Machine-learning estimates, not calculations

orthorhombic Ag2BaSnSe4 (001) with a monoclinic NbTe2 (10-1) overlayer by ML-predicted r2SCAN+rVV10 (remark: this method failed a lab check: work of separation) => separation work 0.2 J m⁻²
stannite Cu2CdSnTe4 (001) with a pyrite-type PdSb2 (110) overlayer by ML-predicted r2SCAN+rVV10 (remark: this method failed a lab check: work of separation) => separation work 0.8 J m⁻²
P6/mmm LaCu2(0001) on Fm-3m NiSi2(111) by ML-predicted r2SCAN+rVV10 => separation work 2.9 J m⁻²
cubic GeTe (110) with a hexagonal NdGa2 (0001) overlayer by ML-predicted r2SCAN+rVV10 (remark: this method failed a lab check: work of separation) => separation work 1.9 J m⁻²
P63/mmc Re(10-10) on P4mm PbTiO3(100) by ML-predicted r2SCAN+rVV10 (remark: this method failed a lab check: work of separation) => separation work 2 J m⁻²
cubic YZn (110) with a tetragonal TiAl (101) overlayer by ML-predicted r2SCAN+rVV10 => separation work 2.8 J m⁻²
Pm-3m HfIr3(110) on I4/mmm NbGa3(001) by ML-predicted r2SCAN+rVV10 => separation work 4.7 J m⁻²
R-3m Ti8C5(01-12) on P42/mnm GeO2(100) by ML-predicted r2SCAN+rVV10 (remark: this method failed a lab check: work of separation) => separation work 2.7 J m⁻²